Surrogate-model predictions for possibly hypothetical materials (not calculations):

Calculations on Ge<sub>2</sub>IrPdY (#119) with ML-r2SCAN yield an interband part of Im ε(ω) at a photon energy of 1.25 eV of 26.1.